Task: estimate the ML-r²SCAN result for SrLa2Ni (space group R3m).
Answer: bulk modulus 21.3 GPa

Q: What does ML-r²SCAN give for Ba8Rh3TaO16 (space group I-4)?
A: The bulk modulus is 118 GPa.

Q: What does ML-r²SCAN give for CsCuHfSe3 (space group Cmcm)?
A: The bulk modulus is 37.4 GPa.

Task: estimate the ML-r²SCAN result for BaPtO3 (space group Pmmn).
Answer: bulk modulus 89 GPa